{"compound": "tetragonal Y2Ag3IrGa4", "space_group": "P-4m2", "method": "ML-r2SCAN", "minimum Drude plasma frequency over polarization directions [eV]": 3.2}
{"compound": "V2CuAl", "space_group": "P4/mmm", "method": "ML-r2SCAN", "minimum Drude plasma frequency over polarization directions [eV]": 3.3}
{"compound": "tetragonal Ti2CoIr", "space_group": "P4/mmm", "method": "ML-r2SCAN", "minimum Drude plasma frequency over polarization directions [eV]": 3.1}
{"compound": "rhombohedral PdFePt2", "space_group": "R-3m", "method": "ML-r2SCAN", "minimum Drude plasma frequency over polarization directions [eV]": 4.4}
{"compound": "ZrTe3", "space_group": "P21/m", "method": "ML-r2SCAN+rVV10", "minimum Drude plasma frequency over polarization directions [eV]": 0.8}
{"compound": "tetragonal ISc6", "space_group": "P4/nbm", "method": "ML-r2SCAN", "minimum Drude plasma frequency over polarization directions [eV]": 1.2}
{"compound": "hexagonal SmCoPb", "space_group": "P-62m", "method": "ML-r2SCAN", "minimum Drude plasma frequency over polarization directions [eV]": 1.6}
{"compound": "orthorhombic Tm3Co2Si7RhPb", "space_group": "F222", "method": "ML-r2SCAN", "minimum Drude plasma frequency over polarization directions [eV]": 2.2}
{"compound": "tetragonal TiCoRh2", "space_group": "P4/mmm", "method": "ML-r2SCAN", "minimum Drude plasma frequency over polarization directions [eV]": 4.6}
{"compound": "tetragonal RuRh2Al4", "space_group": "P4/mmm", "method": "ML-r2SCAN", "minimum Drude plasma frequency over polarization directions [eV]": 4.2}
{"compound": "tetragonal ErCu2Ge2", "space_group": "I4/mmm", "method": "ML-r2SCAN", "minimum Drude plasma frequency over polarization directions [eV]": 4.5}
{"compound": "tetragonal NCuAu", "space_group": "I4mm", "method": "ML-r2SCAN", "minimum Drude plasma frequency over polarization directions [eV]": 2.6}
{"compound": "tetragonal W3GaGe2", "space_group": "P4/mmm", "method": "ML-r2SCAN", "minimum Drude plasma frequency over polarization directions [eV]": 3.1}
{"compound": "tetragonal Si2CN", "space_group": "P4/mmm", "method": "ML-r2SCAN", "minimum Drude plasma frequency over polarization directions [eV]": 4.4}
{"compound": "monoclinic Rh7Al3", "space_group": "C2/m", "method": "ML-r2SCAN", "minimum Drude plasma frequency over polarization directions [eV]": 2.9}
{"compound": "tetragonal SbTl2O2", "space_group": "I4/mmm", "method": "ML-r2SCAN", "minimum Drude plasma frequency over polarization directions [eV]": 0.9}
{"compound": "trigonal Ba20In2Sn3Pt6Au9", "space_group": "P3m1", "method": "ML-r2SCAN", "minimum Drude plasma frequency over polarization directions [eV]": 1.0}
{"compound": "orthorhombic IrV", "space_group": "Cmcm", "method": "ML-r2SCAN", "minimum Drude plasma frequency over polarization directions [eV]": 1.9}
{"compound": "monoclinic Y2Ir3CuP4", "space_group": "C2/m", "method": "ML-r2SCAN", "minimum Drude plasma frequency over polarization directions [eV]": 2.6}
{"compound": "tetragonal Co2RhInSn2", "space_group": "I4/m", "method": "ML-r2SCAN", "minimum Drude plasma frequency over polarization directions [eV]": 2.2}
{"compound": "orthorhombic Sc3Zn3Tc2", "space_group": "Cmcm", "method": "ML-r2SCAN", "minimum Drude plasma frequency over polarization directions [eV]": 2.2}
{"compound": "orthorhombic CPt10Al2", "space_group": "Fmmm", "method": "ML-r2SCAN", "minimum Drude plasma frequency over polarization directions [eV]": 3.4}
{"compound": "orthorhombic NiCu3Au4", "space_group": "Pmmm", "method": "ML-r2SCAN", "minimum Drude plasma frequency over polarization directions [eV]": 6.4}
{"compound": "hexagonal MgHf2Cu6", "space_group": "P6/mmm", "method": "ML-r2SCAN", "minimum Drude plasma frequency over polarization directions [eV]": 4.2}